* Sr2GdTaO6 (P21/c): ML-r2SCAN+rVV10 static dielectric constant 28.9
* Be(0001) on ZrN(001) (rock salt structure): ML-r2SCAN+rVV10 (remark: this method failed a lab check) work of separation 2.42 J/m²